Surrogate-model predictions

We ran ML-estimated r2SCAN+rVV10 on P21212 Pd7Se4(010) on Fm-3m CaO(100) (remark: this method failed a lab check: work of separation) and found that its interfacial work of separation is 1.06 J m⁻².
When I4/mcm Fe2B(001) on Fm-3m Cu(111) is calculated with ML-estimated r2SCAN+rVV10, the interfacial work of separation is 3.66 J m⁻².
When a film of P6₃/mcm Ta₅N₆ (0001) on C2/c ZnSiO₃ (100) is calculated with ML-estimated r2SCAN+rVV10 (remark: this method failed a lab check: work of separation), the interfacial work of separation is 3.58 J m⁻².
We ran ML-estimated r2SCAN+rVV10 on R-3c Al2O3(01-12) on P63mc MgTe(10-10) and found that its interfacial work of separation is 0.73 J m⁻².
When a film of I4/mcm V₅Si₃ (110) on Pnma GeS (100) is calculated with ML-estimated r2SCAN+rVV10 (remark: this method failed a lab check: work of separation), the interfacial work of separation is 2.57 J m⁻².
We ran ML-estimated r2SCAN+rVV10 on Pm-3m TmAu(110) on Imm2 Cu2SnTe3(121) and found that its interfacial work of separation is 1.71 J m⁻².
We ran ML-estimated r2SCAN+rVV10 on Fm-3m PtIn2(111) on P6/mmm TaB2(10-11) and found that its interfacial work of separation is 1.61 J m⁻².
We ran ML-estimated r2SCAN+rVV10 on a film of Pm3̄m ZrRh₃ (100) on Pnnm CrB₄ (101) and found that its interfacial work of separation is 4.78 J m⁻².